Surrogate-model predictions

compound  space group  system  method  remark  result
zinc-blende Si₀.₅Ge₀.₅  F4̄3m  carbon at the germanium position next to carbon at the silicon position, an ordered alloy  surrogate HSE06  shallow levels aren't counted  (-/2-) defect level below the bottom of the conduction band 0.12 eV
InGaZnO₄  P2/m  beryllium at the gallium position next to manganese at an interstitial site, an ordered alloy  surrogate HSE06  -  Eb for n-type limit, EF = Ec (isolated defects minus complex) 0.85 eV
ZnTe  F-43m  S migration by the interstitial mechanism, zinc-blende, charge +2  ML-predicted r²SCAN  -  migration barrier 0.68 eV
cubic BN  -  silicon at the boron position next to tin at the boron position  ML-estimated HSE06  -  Eb for p-type limit, EF = Ev (isolated defects minus complex) -0.95 eV
tetragonal SrTiO₃  -  aluminum at the titanium position next to chlorine at the oxygen position  ML-predicted HSE06  -  Eb for neutral pair from neutral constituents (isolated defects minus complex) 3.32 eV
GaP  -  magnesium at the gallium position next to yttrium at the gallium position  ML-HSE06  -  Eb for (Mg_Ga-Y_Ga)⁻ from Mg_Ga⁻ + Y_Ga⁰ (isolated defects minus complex) 0 eV
hexagonal La₂O₃  P3̄m1  silicon at the lanthanum position next to tin at the lanthanum position  ML-HSE06  shallow levels aren't counted  (2+/0) defect level above the top of the valence band 3.51 eV
Ge  -  substitutional boron dopant next to a substitutional zinc dopant  estimated HSE06  -  Eb for n-type limit, EF = Ec (isolated defects minus complex) -0.6 eV